* C₈H₂₄Cl₂Ge₄ (space group P2₁/c, #14): ML-r2SCAN+rVV10 electron effective mass 1.16 m_0
* Zn₉AlMg₃Na₃S₁₅ (space group C2/c, #15): ML-r2SCAN electron effective mass 0.272 m_0